ML-r²SCAN+rVV10 predicts that HgH₂ in Pbca, No. 61 has a formation energy of 0.2 eV per atom.
ML-r²SCAN+rVV10 gives the (001) Zn₂AsBr surface in Pmmn, No. 59 an ionization potential of 5.5 eV.
ML-DFT-r2SCAN predicts that Ca₂CoBAs₂S₅O₅ in P-1, No. 2 has an electronic permittivity by r2SCAN of 4.7.
ML-DFT-r2SCAN gives ScHfGe₄ in C2/m, No. 12 a shear modulus of 70 GPa.